Surrogate-model predictions

estimated r²SCAN+rVV10 predicts that hexagonal YB<sub>2</sub>(10-11) on an orthorhombic ZnGeN<sub>2</sub>(010) substrate (remark: this method failed a lab check: work of separation) has an interfacial work of separation of 2.77 J/m^2.